# ML estimates for possibly hypothetical materials

Within ML-r2SCAN, Ca<sub>2</sub>AgZnN in P2<sub>1</sub>/m is found to have a ΔE<sub>f</sub> of -0.54 eV atom⁻¹.
Within ML-HSE06, Zr<sub>2</sub>TiGeO<sub>8</sub> in I-4 is found to have a ΔE<sub>f</sub> of -3.03 eV atom⁻¹.